Surrogate-model predictions

Fe on In's site next to Si on Zn's site in crystalline InGaZnO4, with Ga and Zn ordered in rows was studied in estimated HSE06, where its binding energy for Fe_In(-1) + Si_Zn(+2) → Fe_In–Si_Zn(+1) equals 0.7 eV.
Si_Co + V_Co complex in Co (P63/mmc) (hcp) was studied in ML-predicted r2SCAN, where its migration enthalpy equals 0.81 eV.
Within ML-predicted HSE06, iodine replacing an oxygen atom beside boron in place of one silicon atom in hafnon, HfSiO4 (remark: shallow levels aren't counted) is found to have a ε(+1/0) − E_V of 1.59 eV.
Within surrogate HSE06 hybrid DFT, a complex of a vanadium interstitial defect and an Y dopant on a Ge site in hexagonal GeO2 is found to have a binding energy of the complex (Y_Ge (q = -1) + vanadium_i (q = 0) → (Y_Ge-vanadium_i) (q = -1), energy released on pairing) of 0.78 eV.
A nearest-neighbor pair of silicon on the fluorine site and scandium substituting for calcium in CaF2 (Fm-3m) was studied in surrogate HSE06, where its equilibrium binding energy at the conduction band's bottom equals 0.59 eV.
Within ML-estimated HSE06, Sn on Ge's site next to a vacancy of Si in zinc-blende SiGe (F-43m) (an ordered alloy) (remark: shallow levels aren't counted) is found to have a transition level above valence band (-1/-2) of 0.81 eV.
Within ML-predicted HSE06, a complex of a F_O substitution and interstitial Fe in MgO (Fm-3m) is found to have a complex binding energy with E_F at mid-gap of -0.41 eV.
La on In's site next to N on P's site in zinc-blende InP (F-43m) was studied in ML-estimated HSE06, where its equilibrium binding energy at the conduction band's bottom equals 0.47 eV.